Estimated by a model fitted to DFT

| compound | space group | system | theory | remark | result |
|---|---|---|---|---|---|
| hafnium oxide | Pca2$_{1}$ | (B$_{Hf}$ + Ta$_{Hf}$) complex | surrogate hybrid DFT (HSE06) | shallow levels aren't counted | transition level above valence band (+3/+2) 0.37 eV |
| beta-silicon nitride | - | (P$_{Si}$ + Li$_{i}$) complex | ML-predicted hybrid DFT (HSE06) | shallow levels aren't counted | transition level above valence band (+2/0) 2.83 eV |
| θ-alumina | C2/m | (Ba$_{Al}$ + Y$_{Al}$) complex | estimated hybrid DFT (HSE06) | shallow levels aren't counted | transition level above valence band (+2/+1) 0.11 eV |
| cubic indium oxide | - | (Mo$_{In}$ + Si$_{O}$) complex | estimated hybrid DFT (HSE06) | shallow levels aren't counted | transition level above valence band (+1/0) 2.4 eV |
| 2H-MoS2 | P63/mmc | La on Mo's site next to Mn on Mo's site | ML-hybrid DFT (HSE06) | shallow levels aren't counted | transition level above valence band (0/-1) 0.84 eV |
| aluminum nitride | - | (As$_{N}$ + Ti$_{Al}$) complex | ML-predicted hybrid DFT (HSE06) | shallow levels aren't counted | transition level above valence band (+3/+2) 0.22 eV |
| cubic Y2O3 | Ia-3 | Li on Y's site next to interstitial O | ML-predicted hybrid DFT (HSE06) | shallow levels aren't counted | transition level above valence band (0/-1) 1.67 eV |
| gallium nitride | - | (Nb$_{Ga}$ + W$_{Ga}$) complex | ML-hybrid DFT (HSE06) | shallow levels aren't counted | transition level above valence band (+1/0) 2.8 eV |
| silicon | - | (Cu$_{i}$ + Si$_{i}$) complex | ML-predicted hybrid DFT (HSE06) | shallow levels aren't counted | transition level above valence band (0/-1) 0.95 eV |
| baddeleyite (zirconia) | - | (Ga$_{O}$ + S$_{O}$) complex | ML-estimated hybrid DFT (HSE06) | shallow levels aren't counted | transition level above valence band (+7/+5) 1.19 eV |
| hexagonal La2O3 | P-3m1 | Sc on La's site next to interstitial O | ML-predicted hybrid DFT (HSE06) | shallow levels aren't counted | transition level above valence band (0/-2) 2.12 eV |
| hafnon (hafnium silicate) | - | (N$_{O}$ + Na$_{Si}$) complex | estimated hybrid DFT (HSE06) | shallow levels aren't counted | transition level above valence band (0/-1) 2.69 eV |